Neural-network predictions (not calculations):

[ML-r²SCAN] La₂NiZn₇ [P-4m2]: negative ratio of transverse to axial strain = 0.40
[ML-r²SCAN] Cu₂Nb₂O₇ [Cmcm]: negative ratio of transverse to axial strain = 0.33
[ML-r²SCAN] CdZrTe₂ [Amm2]: negative ratio of transverse to axial strain = 0.29
[ML-r²SCAN] HgZrTe₂ [Amm2]: negative ratio of transverse to axial strain = 0.27
[ML-r²SCAN] Ti₄YRu₃ [Pmmm]: negative ratio of transverse to axial strain = 0.29
[ML-r²SCAN] Zr8TiMn4Cd3 [Fd-3m]: negative ratio of transverse to axial strain = 0.31
[ML-r²SCAN] Ti₅WAl₄ [P4/mmm]: negative ratio of transverse to axial strain = 0.30
[ML-r²SCAN] Ta₅TiZn₄ [P4/mmm]: negative ratio of transverse to axial strain = 0.35
[ML-r²SCAN] Mn3GaNi6SnGe2 [P4/mmm]: negative ratio of transverse to axial strain = 0.36
[ML-r²SCAN] ordered La₂Ta₀.₂₅Nb₀.₇₅Ag [R32]: negative ratio of transverse to axial strain = 0.36
[ML-r2SCAN+rVV10] BiSb₂S₅ [Imm2]: negative ratio of transverse to axial strain = 0.28
[ML-r2SCAN+rVV10] Ti₁₅SbS₃₂ [R-3m]: negative ratio of transverse to axial strain = 0.25
[ML-r2SCAN+rVV10] Ga₂GeSb₆Se₁₀ [Cmmm]: negative ratio of transverse to axial strain = 0.28
[ML-r²SCAN] Pt₃AuZn₈ [I4/mmm]: negative ratio of transverse to axial strain = 0.41
[ML-r2SCAN+rVV10] Ba2SnSb4S10 [P42/mbc]: negative ratio of transverse to axial strain = 0.26
[ML-r²SCAN] Sc₆Ge₃Ir₆Ru₈Rh₃ [P4/mmm]: negative ratio of transverse to axial strain = 0.29